NbInPb4O12 [Ama2, No. 40] by ML-r2SCAN+U and HSE06 → static dielectric constant 25.2